Neural-network predictions for materials that may not exist (not simulated directly):

With ML-r²SCAN+rVV10, we obtain for Zr(0001) deposited on Ta2O5(100) (remark: this method failed a lab check) a work of separation of 2.95 J/m².

Calculations on monoclinic Ag2BaSe2 (space group P21) with ML-r²SCAN and r²SCAN+rVV10 yield a static dielectric constant of 15.1.

With ML-r²SCAN, we obtain for monoclinic TiGaScMgO6 (001) (space group P2/m) (from the bulk band edges) an ionization energy of 6.92 eV.

With ML-r²SCAN, we obtain for trigonal Al2PtPd3Y2 (space group P3m1) a shear modulus of 43.3 GPa.

Calculations on trigonal Dy3Nb6Sb2Mo3C12 (space group P3m1) with ML-r²SCAN yield a formation energy of -0.48 eV per atom.

With ML-r²SCAN+U, we obtain for V_O[0] in tetragonal NiBO2 (space group I-42d) (O-rich limit) a formation energy of 4.90 eV.

Calculations on triclinic Ti2PoO6 (space group P-1) with ML-r²SCAN+U yield a bulk modulus of 119 GPa.

With ML-r²SCAN+D4, we obtain for tetragonal HgMgAgTlS4 (space group I-4) a formation energy of -0.57 eV per atom.

With ML-r²SCAN, we obtain for Mg2Er on top of Ga2AsSb(001) an interface energy of -1.10 J/m².

Calculations on monoclinic OsTiCa2O6 (211) (space group P21/c) with ML-BEEF-vdW, on RPBE's structures yield an adsorption energy of O by BEEF-vdW of 0.07 eV.

Calculations on a-Zr56Co23Ni21 with ML-r²SCAN (remark: a learned potential made the glass) yield a formation energy of -0.16 eV/atom.

Calculations on orthorhombic Pt3MgGd2Na6O10 (space group Iba2) with ML-HSE yield an electronic permittivity of 4.30.

With an ML model of a dielectric-dependent hybrid + SOC, we obtain for SrGeO3/PbTiO3 (substrate: K0.5Ag0.5SbO3(001)) (remark: this method failed a lab check) an electron barrier from the first layer into the second of 1.24 eV.

With ML-r²SCAN, we obtain for monoclinic Pt2MgSrO6 (space group C2/c) (remark: without LO-TO splitting) a highest zone-center phonon of 676 cm⁻¹.

With ML-r²SCAN+rVV10, we obtain for hexagonal Rh2YSi (10-12) (space group P63/mmc) a work function of 3.85 eV.

With ML-r²SCAN+U, we obtain for trigonal IrNiCaO6 (space group P312) an electron effective mass of 5.3 electron masses.

Calculations on tetragonal GaPt5P (212) (space group P4/mmm) with ML-r²SCAN yield a work function of 5.19 eV.

Calculations on melt-quenched amorphous 32.5Al2O3–51.7HfO2–15.9SiO2 (mol%) with ML-r²SCAN with HSE06's shift (remark: a learned potential made the glass; this method failed a lab check) yield an estimated Tauc gap of 5.88 eV.

Calculations on amorphous As20Ge4Te51S25 with ML-r²SCAN (remark: a learned potential made the glass) yield a static dielectric constant of 21.1.

Calculations on Au vacancy migration in rhombohedral AuSb3 (space group R-3m) (path: the easiest) with ML-r²SCAN on a learned potential's paths yield a migration barrier of 0.90 eV.

Calculations on rhombohedral Y3Cu2SbS8 (space group R-3m) with ML-r²SCAN yield a bulk modulus of 70 GPa.

With ML-r²SCAN+rVV10 with HSE06 band edges, we obtain for Hf(0001) deposited on YAlO3(010) an electron barrier of 3.15 eV.

Calculations on orthorhombic In3Ba6K3Sb4Se19 (space group Cmc21) with ML-r²SCAN+rVV10 yield an electron effective mass of 0.60 electron masses.

With ML-r²SCAN, we obtain for Ni3SnS4 (space group P-43m) a shear modulus of 24.5 GPa.